Machine-learning estimates, not calculations

According to ML-predicted r2SCAN, vacancy-assisted diffusion of substitutional phosphorus on oxygen sites in aluminum oxide (C2/m) (θ-phase, q = +1) has a migration barrier of 2.81 eV.
At the estimated HSE06 level, a scandium dopant on a germanium site neighboring a germanium-site vacancy in quartz-type germania shows a binding energy of the complex (positive means attraction) for Sc_Ge′ + V_Ge^{×} -> (Sc_Ge-V_Ge)′ of 1.62 eV.
At the ML-estimated HSE06 level, a lithium dopant on a hafnium site neighboring a titanium dopant on a hafnium site in HZO (Pc) (ordered alloy phase) shows a binding energy of the complex (positive means attraction) for Fermi energy at the conduction band edge of -0.81 eV.
According to estimated HSE06, a gallium dopant on a boron site neighboring a titanium dopant on a boron site in c-boron nitride has a binding energy of the complex (positive means attraction) for Fermi energy at the conduction band edge of 0.46 eV.